{"compound": "tetragonal La11Se8Ni8", "space_group": "#81", "method": "ML-r2SCAN", "estimated bandgap [eV]": 0.00}
{"compound": "monoclinic InHgMgCuSe4(010)", "space_group": "#7", "method": "ML-r2SCAN+rVV10", "ionization potential (IP) [eV]": 5.39}